Surrogate-model predictions

* 4H-SiC, one Mn atom in an interstitial position adjacent to an interstitial Fe atom: ML-predicted HSE06 equilibrium binding energy at mid-gap 0.52 eV
* monoclinic HfO2 [P21/c], Co_i defect next to the N_i defect: estimated HSE06 binding energy of the complex formed via Co_i(0) + N_i(-1) → Co_i–N_i(-1) 1.53 eV
* wurtzite GaN, interstitial vanadium complexed with a Hf-for-Ga substitution: ML-HSE06 association energy for Hf_Ga (q = +1) + vanadium_i (q = +3) ⇌ (Hf_Ga–vanadium_i) (q = +4) (isolated defects minus complex) -1.31 eV